Estimates for ideal, clean interfaces

hexagonal YGa2 (10-11)/tetragonal BaO2 (110) by ML-r²SCAN+rVV10 (remark: this method failed a lab check: work of separation) => ideal work of separation 0.8 J/m²
L10 NbIr (100)/orthorhombic Ca3SiO (100) by ML-r²SCAN+rVV10 (remark: this method failed a lab check: work of separation) => ideal work of separation 2.5 J/m²
rhombohedral Sb2Te3 (0001)/zircon-type CaCrO4 (100) by ML-r²SCAN+rVV10 => ideal work of separation 0.3 J/m²
Pnma LaScO3(001) on Pnma GdScO3(001) by ML-r²SCAN+rVV10 => ideal work of separation 3.2 J/m²
M'-GdTaO4 (001)/tetragonal HfO2 (100) by ML-r²SCAN+rVV10 => ideal work of separation 1.8 J/m²
P-3m1 Ag2F(10-10) on Fm-3m CaS(100) by ML-r²SCAN+rVV10 (remark: this method failed a lab check: work of separation) => ideal work of separation 1.2 J/m²
tetragonal TiGa3 (101)/orthorhombic Pd3Te2 (021) by ML-r²SCAN+rVV10 => ideal work of separation 2.5 J/m²
I4/mcm Ta2Ni(101) on P-31c Ti6O(10-10) by ML-r²SCAN+rVV10 => ideal work of separation 4.7 J/m²